{"formula": "Ca0.5Pb0.5Zr0.5Ge0.5O3/NaSbO3 interface grown on SrTiO3(001)", "xc": "an ML model of a dielectric-dependent hybrid+SOC", "remark": "this method failed a lab check", "valence band offset Ev(Ca0.5Pb0.5Zr0.5Ge0.5O3) − Ev(NaSbO3) [eV]": 1.84}
{"formula": "β-In0.25Ga1.75O3/β-Al0.5In0.5GaO3 interface grown on β-Ga2O3(−201)", "xc": "an ML model of a dielectric-dependent hybrid+SOC", "remark": "this method failed a lab check", "valence band offset Ev(β-In0.25Ga1.75O3) − Ev(β-Al0.5In0.5GaO3) [eV]": -0.27}
{"formula": "BaTi0.5Ge0.5O3/CaSnO3 on SrTiO3(001)", "xc": "an ML model of a dielectric-dependent hybrid+SOC", "remark": "this method failed a lab check", "valence band offset Ev(BaTi0.5Ge0.5O3) − Ev(CaSnO3) [eV]": 0.86}
{"formula": "KTa0.25Nb0.75O3/Ba0.5Ca0.5TiO3 interface grown on Ba0.5Ca0.5TiO3(001)", "xc": "an ML model of a dielectric-dependent hybrid+SOC", "remark": "this method failed a lab check", "valence band offset Ev(KTa0.25Nb0.75O3) − Ev(Ba0.5Ca0.5TiO3) [eV]": -0.28}
{"formula": "β-AlIn0.25Ga0.75O3/β-AlIn0.5Ga0.5O3 on β-Ga2O3(010)", "xc": "an ML model of a dielectric-dependent hybrid+SOC", "remark": "this method failed a lab check", "valence band offset Ev(β-AlIn0.25Ga0.75O3) − Ev(β-AlIn0.5Ga0.5O3) [eV]": -0.03}
{"formula": "β-In0.25Ga1.75O3/β-Al1.5Ga0.5O3 interface grown on β-Ga2O3(001)", "xc": "an ML model of a dielectric-dependent hybrid+SOC", "remark": "this method failed a lab check", "valence band offset Ev(β-In0.25Ga1.75O3) − Ev(β-Al1.5Ga0.5O3) [eV]": 0.28}
{"formula": "NaTa0.25Sb0.75O3/BiGa0.5Lu0.5O3 on KTaO3(001)", "xc": "an ML model of a dielectric-dependent hybrid+SOC", "remark": "this method failed a lab check", "valence band offset Ev(NaTa0.25Sb0.75O3) − Ev(BiGa0.5Lu0.5O3) [eV]": -1.44}
{"formula": "BiYO3/Ba0.5Sr0.5TiO3 on LSAT(001)", "xc": "an ML model of a dielectric-dependent hybrid+SOC", "remark": "this method failed a lab check", "valence band offset Ev(BiYO3) − Ev(Ba0.5Sr0.5TiO3) [eV]": 0.97}
{"formula": "KNbO3/KSbO3 on La0.5Y0.5ScO3(001)", "xc": "an ML model of a dielectric-dependent hybrid+SOC", "remark": "this method failed a lab check", "valence band offset Ev(KNbO3) − Ev(KSbO3) [eV]": 0.32}
{"formula": "PbTiO3/NaTa0.5Nb0.5O3 interface grown on KNbO3(001)", "xc": "an ML model of a dielectric-dependent hybrid+SOC", "remark": "this method failed a lab check", "valence band offset Ev(PbTiO3) − Ev(NaTa0.5Nb0.5O3) [eV]": 1.09}
{"formula": "BiLuO3/SrTiO3 interface grown on BaSnO3(001)", "xc": "an ML model of a dielectric-dependent hybrid+SOC", "remark": "this method failed a lab check", "valence band offset Ev(BiLuO3) − Ev(SrTiO3) [eV]": 0.50}
{"formula": "La0.5Y0.5ScO3/SrHf0.25Ge0.75O3 on SrTiO3(001)", "xc": "an ML model of a dielectric-dependent hybrid+SOC", "remark": "this method failed a lab check", "valence band offset Ev(La0.5Y0.5ScO3) − Ev(SrHf0.25Ge0.75O3) [eV]": 0.13}
{"formula": "YInO3/KNbO3 interface grown on KTaO3(001)", "xc": "an ML model of a dielectric-dependent hybrid+SOC", "remark": "this method failed a lab check", "valence band offset Ev(YInO3) − Ev(KNbO3) [eV]": -0.01}
{"formula": "KNbO3/SrHfO3 interface grown on YInO3(001)", "xc": "an ML model of a dielectric-dependent hybrid+SOC", "remark": "this method failed a lab check", "valence band offset Ev(KNbO3) − Ev(SrHfO3) [eV]": 0.51}
{"formula": "Sr0.5Ca0.5SnO3/SrTiO3 interface grown on SrZr0.25Sn0.75O3(001)", "xc": "an ML model of a dielectric-dependent hybrid+SOC", "remark": "this method failed a lab check", "valence band offset Ev(Sr0.5Ca0.5SnO3) − Ev(SrTiO3) [eV]": -1.06}
{"formula": "β-Al0.25In0.25Ga1.5O3/β-Al0.5In0.5GaO3 on β-Al1.25In0.5Ga0.25O3(001)", "xc": "an ML model of a dielectric-dependent hybrid+SOC", "remark": "this method failed a lab check", "valence band offset Ev(β-Al0.25In0.25Ga1.5O3) − Ev(β-Al0.5In0.5GaO3) [eV]": -0.19}
{"formula": "β-AlInO3/β-In0.25Ga1.75O3 interface grown on β-Al0.5In0.5GaO3(010)", "xc": "an ML model of a dielectric-dependent hybrid+SOC", "remark": "this method failed a lab check", "valence band offset Ev(β-AlInO3) − Ev(β-In0.25Ga1.75O3) [eV]": 0.05}
{"formula": "CaSnO3/AgSbO3 interface grown on La0.5Bi0.5AlO3(001)", "xc": "an ML model of a dielectric-dependent hybrid+SOC", "remark": "this method failed a lab check", "valence band offset Ev(CaSnO3) − Ev(AgSbO3) [eV]": -1.40}
{"formula": "LaAl0.5Lu0.5O3/CaTiO3 on Ca0.5Pb0.5Sn0.5Ti0.5O3(001)", "xc": "an ML model of a dielectric-dependent hybrid+SOC", "remark": "this method failed a lab check", "valence band offset Ev(LaAl0.5Lu0.5O3) − Ev(CaTiO3) [eV]": 0.17}
{"formula": "β-Al1.5Ga0.5O3/β-Al1.25Ga0.75O3 on β-Al0.25In0.25Ga1.5O3(−201)", "xc": "an ML model of a dielectric-dependent hybrid+SOC", "remark": "this method failed a lab check", "valence band offset Ev(β-Al1.5Ga0.5O3) − Ev(β-Al1.25Ga0.75O3) [eV]": -0.08}
{"formula": "Sr0.5Pb0.5TiO3/SrZr0.25Sn0.75O3 interface grown on Ba0.5Sr0.5Hf0.25Sn0.75O3(001)", "xc": "an ML model of a dielectric-dependent hybrid+SOC", "remark": "this method failed a lab check", "valence band offset Ev(Sr0.5Pb0.5TiO3) − Ev(SrZr0.25Sn0.75O3) [eV]": 1.49}
{"formula": "PbTiO3/SrZr0.75Ti0.25O3 interface grown on KNbO3(001)", "xc": "an ML model of a dielectric-dependent hybrid+SOC", "remark": "this method failed a lab check", "valence band offset Ev(PbTiO3) − Ev(SrZr0.75Ti0.25O3) [eV]": 1.41}
{"formula": "β-Al0.75Ga1.25O3/β-Al1.5Ga0.5O3 interface grown on β-Al1.5In0.25Ga0.25O3(010)", "xc": "an ML model of a dielectric-dependent hybrid+SOC", "remark": "this method failed a lab check", "valence band offset Ev(β-Al0.75Ga1.25O3) − Ev(β-Al1.5Ga0.5O3) [eV]": 0.17}
{"formula": "PbZr0.25Hf0.75O3/BaZrO3 interface grown on BaSnO3(001)", "xc": "an ML model of a dielectric-dependent hybrid+SOC", "remark": "this method failed a lab check", "valence band offset Ev(PbZr0.25Hf0.75O3) − Ev(BaZrO3) [eV]": 1.06}